Zr5Mn3 (space group P4/mmm) was studied in ML-r2SCAN meta-GGA, where its P-wave velocity V_P equals 4.3 km s⁻¹. Within ML-r2SCAN meta-GGA, BaAlZn5Cu2Ag3 (space group P-3m1) is found to have a reflectance at 633 nm of 70 %. Within ML-r2SCAN+rVV10, R-3m Ba3P2O8(0001) on R-3m HgCN2(01-12) is found to have an interface dipole Δ of -1.2 eV. EuNiCu3 (space group I4mm) was studied in ML-r2SCAN meta-GGA, where its elastic constant C44 equals 40 GPa. In2Ni6Si (space group Fm-3m) was studied in ML-r2SCAN meta-GGA, where its volume-normalized absorption cross section of a small nanosphere in water (700–1350 nm) equals 5.2 μm²/μm³. Within ML-r2SCAN meta-GGA, Mg3AgSn2 (space group R-3c) is found to have an imaginary part of the interband dielectric function at 0.75 eV of 38. Within ML-r2SCAN+rVV10 shifted to the HSE06 gap, CsSc13Hf6S32 (space group P2/m) is found to have a n_∞ of 2.4. La2RuZn (space group P21/m) was studied in ML-r2SCAN meta-GGA, where its light transmittance τ_v of a 10 nm layer equals 20 %. Within ML-r2SCAN meta-GGA, Cu4La3ScSe8 (space group P1) is found to have a S-wave velocity V_S of 2.2 km s⁻¹. Within ML-HSE06 + SOC, the interface of MgS1−xTex (x = 0.375) with Hg0.375Zn0.3125Mg0.3125S0.875Te0.125, (001) orientation, at the in-plane lattice constant of GaAs is found to have a predicted energy gap of MgS0.625Te0.375 of 2.4 eV. Bi2FeLa (space group I-4m2) was studied in ML-r2SCAN meta-GGA, where its smallest principal value of unscreened ħω_p equals 1.7 eV. Within ML-r2SCAN+rVV10, half-Heusler YNiSb(110) with an orthorhombic BaTiO3(010) overlayer is found to have an interface dipole Δ of -0.3 eV. C5H12ClNO (space group P21/c) was studied in ML-r2SCAN + SOC, where its valence-band spin splitting equals 0.0 meV. Within ML-r2SCAN+rVV10, chalcopyrite MgGeP2(001) with a tetragonal TlInSe2(211) overlayer, fit 2 is found to have an interface dipole Δ of -0.4 eV. Ca40In12Sn3Ir9 (space group P21/m) was studied in ML-r2SCAN+rVV10, where its elastic constant C11 equals 67 GPa. Within ML-r2SCAN meta-GGA, Mg2Cu7Be12 (space group P-6) is found to have a volume-normalized absorption cross section of a small nanosphere in water (700–1350 nm) of 3.0 μm²/μm³.